At the ML-r2SCAN+rVV10 with HSE06 band edges level, an Y₃Ge₅(011)/PdSe₂(001) Schottky contact (remark: this method failed a lab check) shows a barrier height Φ_Bn of 0.35 eV.